Machine-learning estimates for known or invented materials

With ML-DD-RSH-CAM with spin-orbit coupling, we obtain for orthorhombic AgBe2BS4 [Pmn21] an estimated VBM–CBM gap of 4.34 eV. Calculations on tetragonal CaCoPdSi2 [I-4m2] with ML-DFT-HSE06 yield an estimated VBM–CBM gap of 0.00 eV. Calculations on tetragonal Na2MgSnTe4 [I-42m] with ML-DFT-HSE06 yield an estimated VBM–CBM gap of 1.29 eV. With ML-DFT-HSE06, we obtain for rhombohedral TaBi3S8 [R-3m] an estimated VBM–CBM gap of 0.00 eV. With ML-DFT-HSE06, we obtain for tetragonal YGa7(BF4)8 [I-42m] an estimated VBM–CBM gap of 2.36 eV. With ML-DFT-HSE06, we obtain for triclinic K3NbIn2GeSe9 [P-1] an estimated VBM–CBM gap of 1.93 eV. Calculations on monoclinic K2PuO2F4 [C2/m] with ML-DFT-HSE06 yield an estimated VBM–CBM gap of 3.72 eV. Calculations on monoclinic Ta2MoSeS5 [Cm] with ML-DFT-HSE06 yield an estimated VBM–CBM gap of 0.00 eV. Calculations on cubic hydrogen chloride [Pm-3m] with ML-DFT-HSE06 yield an estimated VBM–CBM gap of 7.22 eV. With ML-DFT-HSE06, we obtain for monoclinic Zn(Si2Cl3O2)2·2H2O [C2/c] an estimated VBM–CBM gap of 6.21 eV. With ML-DFT-HSE06, we obtain for monoclinic C2H10N2OS3W [P21/c] an estimated VBM–CBM gap of 3.16 eV. With ML-DFT-HSE06, we obtain for orthorhombic Ra3La5Y4O14 [Cmmm] an estimated VBM–CBM gap of 0.00 eV. Calculations on monoclinic NaEuP3HO10 [Cm] with ML-DFT-HSE06 yield an estimated VBM–CBM gap of 3.09 eV. Calculations on orthorhombic RbGdZnSe3 [Cmcm] with ML-DFT-HSE06 yield an estimated VBM–CBM gap of 3.10 eV. Calculations on Ca2GaRuO6 [C2/m] with ML-DFT-HSE06 yield an estimated VBM–CBM gap of 2.33 eV. With ML-DFT-HSE06, we obtain for monoclinic Tm3AlCr3Cu3O12 [C2/c] (remark: 4f levels left out) an estimated VBM–CBM gap of 3.18 eV.